KGeSe3 (space group Cc, no. 9) / ML-DFT-r2SCAN / linear pressure coefficient of E_g: -62 meV/GPa
Hf3Zr4Zn3Cu3P11 (space group Cm, no. 8) / ML-DFT-r2SCAN / Fermi velocity v_F (rms): 4.57 ×10⁵ m/s
Pb2O2(SeO4) (space group P21212, no. 18) / ML-r2SCAN+rVV10 and r2SCAN / maximum g_33 over all directions: 15 mV m/N
SnSeS (space group C2/m, no. 12) / ML-r2SCAN and r2SCAN+rVV10 / lattice contribution to the permittivity ε_latt: 6.2
Li2HgSiSe4 (space group Pmn21, no. 31), Li vacancy, in the growth regime where the defect forms most readily / ML-r2SCAN with HSE06 band edges (remark: further charges may be stable) / E_f(q = -1, E_F = E_VBM): 1.51 eV
Na2ZnGeS4 (space group I-4) / ML-r2SCAN+rVV10 shifted to the HSE06 gap / refractive index along the c axis at 589 nm: 2.17
cadmium(II) bromide (space group C2/m, no. 12) / ML-DFT-HSE06 / predicted E_g (direct): 4.02 eV
SrCu9Al4 (space group I4/mcm, no. 140) / ML-DFT-r2SCAN / energy of the lowest plasmon mode: 13.3 eV